compound  space group  case  theory  remark  result
RhSn2 on c-BN (001)  -  -  ML-r2SCAN with HSE06 band edges  this method failed a lab check  ΦBn 3.41 eV
β-Ga1.25Al0.75O3/β-Al0.75In0.5Ga0.75O3 heterojunction (substrate: β-AlGaO3(010))  -  -  an ML model of a dielectric-dependent hybrid + SOC  this method failed a lab check  barrier height for electrons going from β-Al0.75Ga1.25O3 to β-Al0.75In0.5Ga0.75O3 -0.97 eV
single-layer WSe2/NiTe2 interface  -  -  ML-r2SCAN+rVV10 with HSE06 band edges  this method failed a lab check  ΦBn 1.06 eV
ZnSeO3  I-42d  O vacancy  ML-DD-RSH-CAM  further charges may be stable  trap level Et − Ev (0/-) 5.52 eV
Cs2TlTa6Cl18  R-3, #148  -  ML-DFT (r2SCAN)  -  r2SCAN high-frequency relative permittivity 4.63
MgPd on ZnTe (110)  -  -  ML-DFT (r2SCAN)  -  interface energy E_int 0.47 J m⁻²
Pb0.5Ca0.5GeO3/KSb0.5Nb0.5O3 heterojunction (substrate: PrScO3(001))  -  -  an ML model of a dielectric-dependent hybrid + SOC  this method failed a lab check  barrier height for holes going from Ca0.5Pb0.5GeO3 to KNb0.5Sb0.5O3 1.09 eV
LiZnPO4  Pna21  -  ML-DFT (r2SCAN)  without LO-TO splitting  highest Γ-point phonon frequency 1122 cm-1